Properties predicted by machine learning for known or invented materials:

compound & functional & VBM of SrTiO$_3$ relative to Si$_3$N$_4$ [eV] \\
\hline
SrTiO$_3$(110) (Pm$\bar{3}$m) on a Si$_3$N$_4$(10$\bar{1}$0) (P6$_3$/m) substrate, lattice match 2 & ML-r²SCAN+rVV10 with HSE06 band edges & -1.6 \\